Approximate values from a learned model for materials that may not exist (not simulated directly)

Calculations on Pd5Ba2P5 (Amm2, #38) with ML-r2SCAN yield a bandgap calculated with spin–orbit coupling (SOC) of 0.0 eV.

Calculations on K2SnCl6 (potassium hexachlorostannate(IV)) (Fm-3m, #225) with ML-HSE06 yield a bandgap calculated with spin–orbit coupling (SOC) of 3.7 eV.

With ML-HSE06, we obtain for InS2H (Cc, #9) a bandgap calculated with spin–orbit coupling (SOC) of 2.5 eV.

Calculations on Cs2ThSb2S8 (I41/amd, #141) with ML-HSE06 yield a bandgap calculated with spin–orbit coupling (SOC) of 2.7 eV.

With ML-HSE06, we obtain for Na2Rb2SSe (P4mm, #99) a bandgap calculated with spin–orbit coupling (SOC) of 3.1 eV.

With ML-r2SCAN, we obtain for ThTe2 (thorium ditelluride) (Pnma, #62) a bandgap calculated with spin–orbit coupling (SOC) of 0.1 eV.

Calculations on Co9HfBa2 (R-3m, #166) with ML-r2SCAN yield a bandgap calculated with spin–orbit coupling (SOC) of 0.0 eV.

With ML-r2SCAN, we obtain for Nb2MoZn16 (R3m) a bandgap calculated with spin–orbit coupling (SOC) of 0.0 eV.

With ML-HSE06, we obtain for TcMnN (P63mc, #186) a bandgap calculated with spin–orbit coupling (SOC) of 0.1 eV.

Calculations on Ce4As2ClBr4 (C2/m, #12) with ML-r²SCAN+rVV10 yield a bandgap calculated with spin–orbit coupling (SOC) of 0.0 eV.

Calculations on Sm2SnGe2 (P42/m) with ML-r2SCAN (remark: 4f levels left out) yield a bandgap calculated with spin–orbit coupling (SOC) of 0.0 eV.

With ML-r2SCAN, we obtain for Ir3RhZn2Ge4 (P4mm, #99) a bandgap calculated with spin–orbit coupling (SOC) of 0.0 eV.

Calculations on Pt2IrSb (Cmmm) with ML-r2SCAN yield a bandgap calculated with spin–orbit coupling (SOC) of 0.0 eV.

With ML-r²SCAN+rVV10, we obtain for AuRb2Br7 (I4/mmm, #139) a bandgap calculated with spin–orbit coupling (SOC) of 1.1 eV.

Calculations on SnLaKS3 (P21/m, #11) with ML-r²SCAN+rVV10 yield a bandgap calculated with spin–orbit coupling (SOC) of 1.5 eV.

Calculations on anticotunnite dimagnesium germanide with ML-GW (G0W0@r²SCAN) yield a bandgap calculated with spin–orbit coupling (SOC) of 0.4 eV.